ZrNCl monolayer/Sn (101)
functional: ML-r2SCAN+rVV10
unrelaxed work of separation W_sep: 0.3 J/m^2

WSSe monolayer (S side down)/Ag (110)
functional: ML-r2SCAN+rVV10
unrelaxed work of separation W_sep: 0.7 J/m^2

MoS₂ monolayer/Cu (111)
functional: ML-r2SCAN+rVV10
unrelaxed work of separation W_sep: 1.0 J/m^2

InSe monolayer/Zn (0001)
functional: ML-r2SCAN+rVV10
unrelaxed work of separation W_sep: 0.3 J/m^2

monolayer InSe on Os(0001)
functional: ML-r2SCAN+rVV10
unrelaxed work of separation W_sep: 2.1 J/m^2

PtS₂ monolayer/Fe (110)
functional: ML-r2SCAN+rVV10
unrelaxed work of separation W_sep: 2.0 J/m^2

BiOBr monolayer/NiTe₂
functional: ML-r2SCAN+rVV10
unrelaxed work of separation W_sep: 0.2 J/m^2

monolayer BiOBr on Os(0001)
functional: ML-r2SCAN+rVV10
unrelaxed work of separation W_sep: 0.5 J/m^2

ZrSe₃ monolayer/TiS₂
functional: ML-r2SCAN+rVV10
unrelaxed work of separation W_sep: 0.3 J/m^2

monolayer PtS2 on Sn(101)
functional: ML-r2SCAN+rVV10
unrelaxed work of separation W_sep: 0.5 J/m^2

HfS₂ monolayer/Tl (10-10)
functional: ML-r2SCAN+rVV10
unrelaxed work of separation W_sep: 0.5 J/m^2

phosphorene monolayer/Ti₂CCl₂
functional: ML-r2SCAN+rVV10
unrelaxed work of separation W_sep: 0.3 J/m^2

α-In₂Se₃ monolayer (tetrahedral In down)/NbN (100)
functional: ML-r2SCAN+rVV10
unrelaxed work of separation W_sep: 1.5 J/m^2

monolayer SnS on IrO2(110)
functional: ML-r2SCAN+rVV10
unrelaxed work of separation W_sep: 2.6 J/m^2

WSSe monolayer (S side down)/Ti₃C₂Cl₂
functional: ML-r2SCAN+rVV10
unrelaxed work of separation W_sep: 0.3 J/m^2

GaS monolayer/AuIn₂ (111)
functional: ML-r2SCAN+rVV10
unrelaxed work of separation W_sep: 0.3 J/m^2

WS₂ monolayer/Fe (110)
functional: ML-r2SCAN+rVV10
unrelaxed work of separation W_sep: 1.4 J/m^2

monolayer WSSe (S side down) on IrTe2
functional: ML-r2SCAN+rVV10
unrelaxed work of separation W_sep: 0.3 J/m^2

PtSe₂ monolayer/TiN (100)
functional: ML-r2SCAN+rVV10
unrelaxed work of separation W_sep: 1.0 J/m^2

PtSe₂ monolayer/Ag (111)
functional: ML-r2SCAN+rVV10
unrelaxed work of separation W_sep: 0.9 J/m^2

monolayer HfS2 on Td-WTe2
functional: ML-r2SCAN+rVV10
unrelaxed work of separation W_sep: 0.3 J/m^2

GaSe monolayer/Rh (100)
functional: ML-r2SCAN+rVV10
unrelaxed work of separation W_sep: 1.3 J/m^2

MoSi₂N₄ monolayer/RuO₂ (110)
functional: ML-r2SCAN+rVV10
unrelaxed work of separation W_sep: 0.4 J/m^2

GaS monolayer/Re (10-10)
functional: ML-r2SCAN+rVV10
unrelaxed work of separation W_sep: 1.7 J/m^2